Output of a DFT surrogate for possibly hypothetical materials (not simulated directly)

## Hf4SnAlN2 (P-6m2)
ML-r2SCAN results
density of states at the Fermi level: 0.343 per eV per atom

## Sr₂SnSe₄ (Ama2, No. 40)
ML-r2SCAN+rVV10 results
shear wave velocity: 1.87 km s⁻¹

## CuPAs₂ (I4̄2d, No. 122)
ML-r2SCAN+rVV10 results
spectral reflectance R(λ) at 550 nm: 42.5 %

## La₂NiPd₃Si₂ (P3m1, No. 156)
ML-r2SCAN results
ħω of the lowest plasmon: 12.9 eV

## Cu4GaS4 (I-42m)
ML-r2SCAN results
maximum plasma frequency: 3.21 eV

## Sc₃Ga₅Co₆Ag₆ (Imm2, No. 44)
ML-r2SCAN results
ΘD: 309 K

## LaAlMoO₆ (P312, No. 149)
ML-r2SCAN shifted to the HSE06 gap results
ideal solar cell efficiency for a 0.5 μm thick absorber with direct absorption only: 0.3 %

## K₂BaPa₂O₇ (I4/mmm, No. 139)
ML-r2SCAN shifted to the HSE06 gap results
refractive index along the c axis at 589 nm: 1.89

## Cs₂SrDy₂Se₃S₂ (Cc, No. 9)
ML-HSE06 results
remark: 4f levels left out
estimated direct band gap: 3.21 eV

## SrCaAu₂Al₂ (P3̄m1, No. 164)
ML-r2SCAN results
ε2^inter(1 eV): 16.5

## Ca₂Sc₂Ge₂O (I4/mmm, No. 139)
ML-r2SCAN+rVV10 results
400–700 nm absorption cross section per volume of a sphere in water in the small-particle limit: 13.9 μm²/μm³

## Y₂GaS (P4/mmm, No. 123)
ML-r2SCAN+rVV10 results
density of states at the Fermi level: 0.447 per eV per atom

## Ca₂OGe₂ (P4/mbm, No. 127)
ML-r2SCAN results
width of the photon-energy range with hyperbolic dispersion: 0.262 eV

## C₆H₆N₄S₄ (C2/c, No. 15)
ML-r2SCAN+rVV10 shifted to the HSE06 gap results
lowest photon energy with direct absorption coefficient α_dir ≥ 1 μm⁻¹: 4.15 eV

## Y₃Sn₆Ru₆Pt (Pmc2₁, No. 26)
ML-r2SCAN results
absorptance averaged over the solar spectrum in the opaque limit: 47.6 %

## Pr₅C₂Cl₉ (P1̄, No. 2)
ML-r2SCAN results
remark: 4f levels left out
electronic band gap at the r2SCAN level without SOC: 1.93 eV

## FrHgTl2Cl8 (I-4)
ML-r2SCAN+rVV10 shifted to the HSE06 gap results
ordinary refractive index at 589 nm: 2.01

## SrNb2V2O11 (R-3m), (0001) surface, from the bulk band edges
ML-HSE06 results
EA: 2.95 eV

## MgPt6In5 (Immm)
ML-r2SCAN results
ε2^inter(1.5 eV): 9.2

## CrRhNPt (Pmmm)
ML-r2SCAN results
ρ0λ along the best axis: 8.3 ×10⁻¹⁶ Ω m²

## Ac₂La₂S₂NO (Imma, No. 74)
ML-r2SCAN results
spectral reflectance R(λ) at 550 nm: 15.2 %

## ThTiSn₂O₇ (C2, No. 5)
ML-r2SCAN+U and HSE06 results
highest piezoelectric d constant for shear deformation: 31.8 pC/N

## Ti₅NiSb₂ (I4/mcm, No. 140)
ML-r2SCAN results
maximum plasma frequency: 2.80 eV

## C₆H₁₂MgN₄O₉S₂ (P1̄, No. 2)
ML-r2SCAN+rVV10 results
electron density-of-states effective mass: 8.3 mₑ